{"formula": "Rb2MnTe2", "sg": "Ibam", "case": "at 300 K", "xc": "ML-r2SCAN+rVV10", "isotopically pure lattice thermal conductivity [W/m-K]": 0.90}
{"formula": "TiPt(PO4)2", "sg": "P21/m", "case": "at 300 K", "xc": "ML-r²SCAN", "isotopically pure lattice thermal conductivity [W/m-K]": 7.5}